Predictions of a model fitted to DFT for known or invented materials (not first-principles results)

glassy Si0.16As0.22Sb0.06Se0.56 | ML-r2SCAN+D3 (remark: a learned potential made the glass) | predicted Eg excluding tail states 1.92 eV
amorphous Ga16S84 | ML-r2SCAN+D3 (remark: a learned potential made the glass) | predicted Eg excluding tail states 1.71 eV
amorphous As22Ge11Se62Te5 | ML-r2SCAN+D3 (remark: a learned potential made the glass) | predicted Eg excluding tail states 1.69 eV
glassy Si0.42Ta0.36La0.22O2.07 | ML-r²SCAN (remark: a learned potential made the glass) | predicted E_gap (incl. tail states) 4.03 eV